Estimates, from a fitted model

For each compound: ML-estimated band gap [electron volts]; ML-estimated polycrystalline shear modulus [GPa]; ML-estimated static permittivity; ML-estimated high-frequency dielectric constant
Co$_3$ClO$_6$ | 3.49 30.7 7.8 3.4
NaInS2O6 | 4.82 18.2 7.9 2.8
Ba$_{1.4654}$Yb$_{0.2586}$H$_{2.447}$I | 2.16 16.5 10.9 4.5
LiCs$_2$Mn$_2$VS$_6$ | 1.40 12.3 9.4 4.6
Fe$_{0.17}$ZrSe$_{1.99}$S$_{0.01}$ | 0.42 26.9 29.6 12
Cu$_2$ZnSn$_{0.54}$Si$_{0.46}$S$_4$ | 1.97 32.0 9.6 6.6
BaZnSe$_2$ | 2.68 24.1 12.7 5.9
RbBa$_3$InI$_{10}$ | 3.29 7.0 8.4 3.7
Er$_4$O$_{20}$Si$_7$ | 7.13 55 7.4 2.8
Tb$_8$BiSe$_{13}$Br | 1.45 31.3 25.5 9
Cd$_{0.7}$Ba$_{0.3}$HgS$_2$ | 1.86 18.0 16.3 6.3
Br$_6$O$_{28}$Pd$_3$Ta$_4$ | 2.17 21.3 11.2 4.3
Al$_{0.64}$In$_{0.13}$B$_{0.207}$Ga$_{0.023}$N (space group P6$_3$mc) | 4.41 114 10.6 4.4
Pb$_{0.57}$Sn$_{0.43}$Te | 0.08 23.7 438 39
Sr$_2$InBiS$_5$ (space group Cmc2$_1$) | 2.16 23.4 26.2 6.5
Pr2ZnO4 | 3.76 58 23.9 4.5